# A fitted model's guesses for real and hypothetical materials (not simulated directly)

[ML-r2SCAN+rVV10] C7H3N2LiO6 (P3121): vibrational Helmholtz free energy at 50 K = 162.4 meV/atom
[ML-r2SCAN+U] CrY2O4 (I41/a): Curie–Weiss temperature = -58 K
[ML-r2SCAN] Zn15InBiCl4 (P-42m) (remark: probably metallic, and in good metals electrons carry most of the heat): κ_ph,min = 0.509 W m⁻¹ K⁻¹
[ML-r2SCAN] RuSb2 (Pnnm): vibrational Helmholtz free energy at 298 K = -21 meV/atom